Estimates, from a fitted model

Re: ML-estimated band gap E_g of In2O2Te
It's 0.27 electron volts.

Re: ML-estimated maximum zone-centre phonon frequency of Ba(RhGe)2 (No. 139)
It's 31.6 meV.

Re: ML-estimated band gap E_g of Nd2NBr3
It's 4.04 electron volts.

Re: ML-estimated enthalpy of formation from the elements of CsGe3Br7
It's -1.0 eV/atom.